Output of a DFT surrogate for possibly hypothetical materials (not calculations)

| crystal | symmetry | case | method | remark | result |
|---|---|---|---|---|---|
| FePdGa2Si | Imm2 | - | ML-r2SCAN | - | formation energy per atom -0.25 eV per atom |
| Cd5OSe4 | I-4m2 | - | ML-HSE06 | - | high-frequency dielectric constant 6.08 |
| Yb2NbSb | P42/mmc | - | ML-r2SCAN | - | bulk modulus B_0 64 GPa |
| RbBiCu2F8 | I422 | (211) surface, from the bulk band edges | ML-HSE06 | - | IP 8.51 eV |
| Y3Cu2AuTe6 | P31m | As substitutional on Te (As(Te)), in the growth limit that most favours this defect | ML-r2SCAN with HSE06 band edges | further charges may be stable | defect formation energy with E_F halfway between the VBM and CBM 0.72 eV |
| amorphous W41B39Mg20 | - | - | ML-r2SCAN | a learned potential made the glass | volumetric mass density 10.55 g/cm^3 |
| Pt2SnS3 | P-3m1 | (10-13) slab | ML-RPBE | - | H adsorption energy (RPBE) -0.13 eV |
| Rh(001)/molybdenum disilicide-type WSi2(001) interface | - | - | ML-r2SCAN+rVV10 | this method failed a lab check | separation work 5.45 J/m2 |
| ScAlTeO5 | Pnma | - | ML-r2SCAN | - | total (electronic + ionic) dielectric constant 14.6 |
| Ca2P2O7 | C2/c | Ca antisite on the P site (Ca(P)), in the growth limit that most favours this defect | ML-r2SCAN with HSE06 band edges | further charges may be stable | defect formation energy with E_F halfway between the VBM and CBM 3.30 eV |
| LiMg7Ru8Ge8 | P4mm | - | ML-r2SCAN | - | estimated bandgap energy 0.00 eV |
| SrNi10Sb6 | Pnma | - | ML-r2SCAN | - | estimated bandgap energy 0.00 eV |
| NiAl(110) on MoN(10−11) (δ-MoN structure) | - | - | ML-r2SCAN+rVV10 | this method failed a lab check | separation work 3.02 J/m2 |
| Sc8As9S7 | Pm | (001) surface | ML-r2SCAN | - | *NH3 adsorption energy ΔE from r2SCAN -1.06 eV |
| Ti8Hf2Mn | R3 | - | ML-r2SCAN | - | bulk modulus B_0 104 GPa |
| ScIn3Se6 | P-31m | (0001) slab | ML-r2SCAN+rVV10 | - | IP 6.43 eV |
| K2AuP | Cmcm | Ba substitutional on Au (Ba(Au)) | ML-r2SCAN+rVV10 with HSE06 band edges | further charges may be stable | transition level ε(+/0) measured from the VBM 1.39 eV |
| Cr2SiO5 | I41/amd | - | ML-r2SCAN | - | formation energy per atom -2.58 eV per atom |
| In3Zr–ZrO2 interface | - | - | ML-r2SCAN | a learned potential made the glass; this method failed a lab check | metal gate effective work function 3.93 eV |
| Ca6HfSe8 | Fm-3m | - | ML-r2SCAN | - | electronic dielectric permittivity ε_el (r2SCAN meta-GGA) 5.27 |
| SrCa3Mg4Si8O24 | P2 | - | ML-r2SCAN | - | m_h 8.7 m_0 |
| Ca3Mo2N6 | Imm2 | - | ML-r2SCAN | - | high-frequency dielectric constant 6.42 |
| β-Al0.5In0.25Ga1.25O3/β-Al1.5In0.5O3 on β-Al1.25In0.25Ga0.5O3(001) | - | - | an ML model of a dielectric-dependent hybrid with spin–orbit coupling | this method failed a lab check | electron barrier from β-Al0.5In0.25Ga1.25O3 into β-Al1.5In0.5O3 0.60 eV |
| Y2CdTe4 | Fd-3m | - | ML-r2SCAN and r2SCAN+rVV10 | - | high-frequency dielectric constant 8.0 |
| ZnFeF4 | C2/c | neutral Fe vacancy (V(Fe)), in the iron-rich limit | ML-r2SCAN+U | - | energy of formation 2.50 eV |
| In2TeO5 | P1 | - | ML-GW (G₀W₀@r2SCAN) | - | estimated bandgap energy 3.88 eV |
| tetragonal TiAl3(112) on tetragonal LiOH(001) | - | - | ML-r2SCAN+rVV10 with HSE06 band edges | this method failed a lab check | n-type Schottky barrier 1.77 eV |
| CsAs3Pd2Rh3O15 | P1 | - | ML-r2SCAN | - | formation energy per atom -1.10 eV per atom |
| NaEr(AsO4)F | C2/m | - | ML-r2SCAN | - | shear modulus μ 47.2 GPa |
| Ra2Sr13Er6Br6O27 | P-1 | - | ML-r2SCAN | - | isotopically pure average lattice thermal conductivity at room temperature (r2SCAN, BTE) 1.46 W m⁻¹ K⁻¹ |
| Ca3Al3N5 | P-1 | neutral N vacancy (V(N)), in the nitrogen-rich limit | ML-r2SCAN | - | energy of formation 4.62 eV |
| Y2TaPO6 | P21/c | 300 K | ML-r2SCAN+U | - | isotope-pure lattice thermal conductivity (LTC) 4.8 W m⁻¹ K⁻¹ |